Crystal  Space group  Functional  Remark  Highest-frequency Γ mode without LO–TO splitting [1/cm]
Sr2Y2Cr2Ag2S9  P1  ML-r2SCAN+rVV10  without LO-TO splitting  360
ordered Zr0.5Ti1.5Se3  R-3, no. 148  ML-r2SCAN+rVV10  without LO-TO splitting  300
AgTiO3  Cc, no. 9  ML-r2SCAN+U  without LO-TO splitting  733
Rb8La4Gd3YO16  P-1, no. 2  ML-PBE0  without LO-TO splitting  527
SrTaF7  P21/m, no. 11  ML-r²SCAN  without LO-TO splitting  662
Ba6PtTc5O18  P3m1, no. 156  ML-r²SCAN  without LO-TO splitting  771
ZrLiGeAs  P4/nmm, no. 129  ML-r²SCAN  without LO-TO splitting  336
Sc4TeMo3O14  P-1  ML-PBEsol+U  without LO-TO splitting  866
Sr2Be2Sn2SeS7  Cc  ML-r²SCAN  without LO-TO splitting  573
Mg3Cr2InSbO13  P-1, no. 2  ML-HSE06  without LO-TO splitting  985
BaCuTeO6  P312, no. 149  ML-r²SCAN  without LO-TO splitting  696
AlCuSi2O7  R-3, no. 148  ML-r²SCAN  without LO-TO splitting  1042
Zn2NCl  Pna21, no. 33  ML-r2SCAN+rVV10  without LO-TO splitting  756
Zn(OH)2·H2O  R3, no. 146  ML-r²SCAN  without LO-TO splitting  3587
Ga2S3  R-3c, no. 167  ML-HSE06  without LO-TO splitting  371
Ca3GeC2O9  P-1, no. 2  ML-r²SCAN  without LO-TO splitting  1479